# Predictions of a model fitted to DFT for possibly hypothetical materials (not simulated directly)

Calculations on a (10-17) slab of molybdenum boride MoB2 [#166] with ML-RPBE yield an adsorption energy of H by RPBE of -0.7 eV.
With ML-r²SCAN+rVV10, we obtain for the silver calcium indium sulfide AgCa2InS4 [#31] (temperature: 300) a mean lattice thermal conductivity with one isotope of each element at 300 K by the Boltzmann equation in r2SCAN of 1.1 W/(m K).
Calculations on Sc6Ga9MoC9 [P2/m] with ML-DFT (r2SCAN) yield a bulk modulus of 130 GPa.
With an ML model of the study of adsorption in HSE06+D4 (starting from r²SCAN's structures), we obtain for a (10-10) slab of TiNb intermetallic [#174] an adsorption energy of H by HSE06+D4 of -1.3 eV.
Calculations on HMnO3P [#14] with ML-r²SCAN+U+rVV10 yield an energy of formation of -1.9 eV/atom.
With ML-r²SCAN+rVV10, we obtain for amorphous 65.3Bi2O3·19.8HfO2·14.9SrO (remark: a learned potential made the glass) a formation energy of -1.8 eV/atom.
With an ML model of a dielectric-dependent hybrid+SOC, we obtain for the junction between Ba0.5Pb0.5ZrO3 and PbHfO3 on K0.5Ag0.5TaO3(001) (remark: this method failed a lab check) an electron barrier from the first layer into the second of -0.9 eV.
With ML-r²SCAN+rVV10, we obtain for orthorhombic PbBi2S4(001)/tetragonal SnO2(100) (remark: this method failed a lab check) a work of separation of 0.6 J/m².